Task: estimate the ML-HSE06 result for K2TlNbTe4 (space group I-42m).
Answer: predicted electronic band gap 1.60 eV

Q: What does ML-HSE06 give for monoclinic Sr2V(HPO4)2(PO4)·H2O (space group C2/c)?
A: The predicted electronic band gap is 3.49 eV.

Q: What does ML-HSE06 give for TiIr3 (space group Pmmn)?
A: The predicted electronic band gap is 0.00 eV.

Task: estimate the ML-HSE06 result for ScSn2S4 (space group P2/c).
Answer: predicted electronic band gap 0.00 eV

Task: estimate the ML-HSE06 result for LaHf2ZrSn2Se5 (space group Fd-3m).
Answer: predicted electronic band gap 0.00 eV

Task: estimate the ML-HSE06 result for LiBa3VO6 (space group R-3c).
Answer: predicted electronic band gap 3.31 eV

Q: What does ML-HSE06 give for triclinic C4H12Cu3N20 (space group P-1)?
A: The predicted electronic band gap is 2.55 eV.

Q: What does ML-HSE06 give for monoclinic MnNb2Se4 (space group C2/m)?
A: The predicted electronic band gap is 0.06 eV.

Q: What does ML-HSEsol give for ThSnO4 (space group P2/c)?
A: The predicted electronic band gap is 5.03 eV.

Task: estimate the ML-HSE06 result for monoclinic Dy2(SeO3)2(SeO4)·2H2O (space group C2/c) (remark: 4f levels left out).
Answer: predicted electronic band gap 6.04 eV

Q: What does ML-HSE06 give for Na3La2InS6 (space group C2/m)?
A: The predicted electronic band gap is 2.92 eV.

Q: What does ML-HSE06 give for triclinic Ba5Ca8Sb6As4 (space group P-1)?
A: The predicted electronic band gap is 0.95 eV.